ML-r2SCAN shifted to the HSE06 gap gives O₇Si₂Zn₃ in No. 42 a 589 nm birefringence of 0.0178.